Values estimated by a neural network for materials that may not exist:

We ran ML-HSE06 hybrid DFT on the SrPbMo2O8 (010) surface [Cc, no. 9] (from the bulk band edges) and found that its ionization potential is 8.0 eV.
When the (011) surface of SiB2RuO9 [P2/m] (from the bulk band edges) is calculated with ML-HSE06 hybrid DFT, the ionization potential is 9.3 eV.